an ML model of a dielectric-dependent hybrid + SOC gives β-Al0.25In0.5Ga1.25O3/β-AlGaO3 on β-Ga2O3(−201) (remark: this method failed a lab check) a VBO (β-Al0.25In0.5Ga1.25O3 − β-AlGaO3) of 0.55 eV.
an ML model of a dielectric-dependent hybrid + SOC predicts that the LaScO3/Ba0.5Sr0.5Sn0.25Ti0.75O3 interface (substrate: KTaO3(001)) (remark: this method failed a lab check) has a VBO (LaScO3 − Ba0.5Sr0.5Sn0.25Ti0.75O3) of -0.05 eV.
an ML model of a dielectric-dependent hybrid + SOC gives AgNbO3/LaScO3 on CaZrO3(001) (remark: this method failed a lab check) a VBO (AgNbO3 − LaScO3) of 0.86 eV.
an ML model of a dielectric-dependent hybrid + SOC predicts that the BiYO3/BaZrxSn1−xO3 (x = 0.5) interface (substrate: PrScO3(001)) (remark: this method failed a lab check) has a VBO (BiYO3 − BaZr0.5Sn0.5O3) of 1.55 eV.
an ML model of a dielectric-dependent hybrid + SOC gives KNb0.75Sb0.25O3/LaScO3 on BaTi0.5Ge0.5O3(001) (remark: this method failed a lab check) a VBO (KNb0.75Sb0.25O3 − LaScO3) of -0.27 eV.
an ML model of a dielectric-dependent hybrid + SOC predicts that the β-Ga2O3/β-Al0.25In0.5Ga1.25O3 interface (substrate: β-In0.25Ga1.75O3(001)) (remark: this method failed a lab check) has a VBO (β-Ga2O3 − β-Al0.25In0.5Ga1.25O3) of -0.10 eV.
an ML model of a dielectric-dependent hybrid + SOC predicts that the β-(AlxIn1−x)2O3 (x = 0.75)/β-Al1.25In0.25Ga0.5O3 interface (substrate: β-Al0.75Ga1.25O3(010)) (remark: this method failed a lab check) has a VBO (β-Al1.5In0.5O3 − β-Al1.25In0.25Ga0.5O3) of -0.07 eV.
an ML model of a dielectric-dependent hybrid + SOC predicts that the BaZrxTi1−xO3 (x = 0.75)/NaSbO3 interface (substrate: NdGaO3(001)) (remark: this method failed a lab check) has a VBO (BaZr0.75Ti0.25O3 − NaSbO3) of 0.79 eV.
an ML model of a dielectric-dependent hybrid + SOC predicts that the KTaxNb1−xO3 (x = 0.25)/KTaO3 interface (substrate: SrZrO3(001)) (remark: this method failed a lab check) has a VBO (KTa0.25Nb0.75O3 − KTaO3) of 0.19 eV.
an ML model of a dielectric-dependent hybrid + SOC gives the PbHfxSn1−xO3 (x = 0.75)/KTaO3 interface (substrate: Ba0.5Ca0.5Zr0.5Hf0.5O3(001)) (remark: this method failed a lab check) a VBO (PbHf0.75Sn0.25O3 − KTaO3) of 0.56 eV.
an ML model of a dielectric-dependent hybrid + SOC gives the LaAlxY1−xO3 (x = 0.25)/SrxPb1−xTiO3 (x = 0.5) interface (substrate: BiGaO3(001)) (remark: this method failed a lab check) a VBO (LaAl0.25Y0.75O3 − Sr0.5Pb0.5TiO3) of -1.00 eV.
an ML model of a dielectric-dependent hybrid + SOC predicts that the β-(AlxGa1−x)2O3 (x = 0.75)/β-Ga2O3 interface (substrate: β-Al0.25In0.25Ga1.5O3(001)) (remark: this method failed a lab check) has a VBO (β-Al1.5Ga0.5O3 − β-Ga2O3) of -0.26 eV.